Machine-learning estimates, not calculations

When rhombohedral Pt2Te3(0001) on a rhombohedral PrAlO3(0001) substrate is calculated with surrogate r2SCAN+rVV10 (remark: this method failed a lab check: work of separation), the interface separation energy is 0.4 J/m^2.
When cubic ScPt(110) on an α-Ti2Se(100) substrate is calculated with surrogate r2SCAN+rVV10, the interface separation energy is 2.6 J/m^2.
When Zn(0001) on CaCO3(10−14) (calcite structure) is calculated with surrogate r2SCAN+rVV10 (remark: this method failed a lab check: a work of adhesion's change between two substrates), the work of interfacial separation per unit area is 0.4 J/m^2.
When tetragonal K2PtCl4(201) on a monoclinic Nb2O5(111) substrate is calculated with surrogate r2SCAN+rVV10, the interface separation energy is 0.4 J/m^2.
When cubic LaH2(110) on a cubic NaCl(100) substrate is calculated with surrogate r2SCAN+rVV10 (remark: this method failed a lab check: work of separation), the interface separation energy is 0.5 J/m^2.
We ran surrogate r2SCAN+rVV10 on P-3m1 Ni2In3(01-11) on Fddd BaAu2P4(001) (remark: this method failed a lab check: work of separation) and found that its interface separation energy is 1.6 J/m^2.
We ran surrogate r2SCAN+rVV10 on I41md TaAs(103) on Pnma CsPbBr3(010) (remark: this method failed a lab check: work of separation) and found that its interface separation energy is 0.6 J/m^2.
We ran surrogate r2SCAN+rVV10 on orthorhombic V6Si5(110) on a hexagonal Sr(10-10) substrate and found that its interface separation energy is 2.1 J/m^2.
When PbFCl-type LaSF(001) on a monoclinic ZnV2O6(10-1) substrate is calculated with surrogate r2SCAN+rVV10, the interface separation energy is 0.4 J/m^2.
We ran surrogate r2SCAN+rVV10 on tetragonal Ba2CaWO6(112) on a half-Heusler VFeSb(110) substrate and found that its interface separation energy is 2 J/m^2.
When α-Pt2Si(100) on a hexagonal MoN(10-11) substrate is calculated with surrogate r2SCAN+rVV10, the interface separation energy is 3.2 J/m^2.
When C15 ZrW2(100) on a tetragonal NiSi3P4(100) substrate is calculated with surrogate r2SCAN+rVV10 (remark: this method failed a lab check: work of separation), the interface separation energy is 4.5 J/m^2.
We ran surrogate r2SCAN+rVV10 on MAX-phase Ti2GaN(0001) on a tetragonal Ag2BaGeS4(100) substrate (remark: this method failed a lab check: work of separation) and found that its interface separation energy is 2.9 J/m^2.
When monoclinic ZrO2(110) on a PuBr3-type DyCl3(021) substrate is calculated with surrogate r2SCAN+rVV10, the interface separation energy is 0.6 J/m^2.
When rock-salt HoS(100) on a cubic ZnSe(110) substrate is calculated with surrogate r2SCAN+rVV10 (remark: this method failed a lab check: work of separation), the interface separation energy is 1 J/m^2.
When cubic YZn(100) on a cubic ScB12(110) substrate is calculated with surrogate r2SCAN+rVV10, the interface separation energy is 4.1 J/m^2.
We ran surrogate r2SCAN+rVV10 on MAX-phase Ti2GaN(0001) on a rhombohedral Sr3P2O8(0001) substrate (remark: this method failed a lab check: work of separation) and found that its interface separation energy is 0.5 J/m^2.
When Pm-3m AuZn(110) on F-43m CuCl(110) is calculated with surrogate r2SCAN+rVV10 (remark: this method failed a lab check: work of separation), the interface separation energy is 0.9 J/m^2.
We ran surrogate r2SCAN+rVV10 on P4/mmm FePt(001) on I-42d SiO2(110) (remark: this method failed a lab check: work of separation) and found that its interface separation energy is 2.1 J/m^2.
When tetragonal W5Si3(110) on a cubic Ca3SnO(110) substrate is calculated with surrogate r2SCAN+rVV10 (remark: this method failed a lab check: work of separation), the interface separation energy is 1.8 J/m^2.
We ran surrogate r2SCAN+rVV10 on Ce(001) on In2O3(11−20) (corundum structure) (remark: this method failed a lab check: a work of adhesion's change between two substrates) and found that its work of interfacial separation per unit area is 3.8 J/m^2.
We ran surrogate r2SCAN+rVV10 on Ti(0001) on IrO2(101) (rutile structure) (remark: this method has passed no lab check, and failed one on pairs that react) and found that its work of interfacial separation per unit area is 7 J/m^2.
We ran surrogate r2SCAN+rVV10 on tetragonal Ti4O5(101) on a fluorite-type HgF2(111) substrate (remark: this method failed a lab check: work of separation) and found that its interface separation energy is 4.8 J/m^2.
When fcc Pt(110) on a perovskite YScO3(001) substrate is calculated with surrogate r2SCAN+rVV10 (remark: this method failed a lab check: work of separation), the interface separation energy is 2.1 J/m^2.
We ran surrogate r2SCAN+rVV10 on orthorhombic PtSi(011) on a tetragonal CuInS2(103) substrate (remark: this method failed a lab check: work of separation) and found that its interface separation energy is 1.6 J/m^2.
We ran surrogate r2SCAN+rVV10 on Pm-3m VIr3(100) on R-3m Ca2PI(10-14) (remark: this method failed a lab check: work of separation) and found that its interface separation energy is 2.1 J/m^2.
When hexagonal V2AlC(0001) on a tetragonal BaCu2O2(100) substrate is calculated with surrogate r2SCAN+rVV10 (remark: this method failed a lab check: work of separation), the interface separation energy is 2.6 J/m^2.
We ran surrogate r2SCAN+rVV10 on TaN(10-11) (P-62m) on a tetragonal Mn2Au(110) substrate and found that its interface separation energy is 2.6 J/m^2.
When Cmcm TaB(111) on Pnma PtSi(101) is calculated with surrogate r2SCAN+rVV10, the interface separation energy is 3.6 J/m^2.
When orthorhombic Cu3Sn(100) on a monoclinic Pt3Si(11-1) substrate is calculated with surrogate r2SCAN+rVV10, the interface separation energy is 3.1 J/m^2.
We ran surrogate r2SCAN+rVV10 on MAX-phase Ti2GaN(10-10) on a tetragonal MgF2(100) substrate (remark: this method failed a lab check: work of separation) and found that its interface separation energy is 0.8 J/m^2.
When cubic ScS(100) on an orthorhombic Ag3Sn(001) substrate is calculated with surrogate r2SCAN+rVV10, the interface separation energy is 1 J/m^2.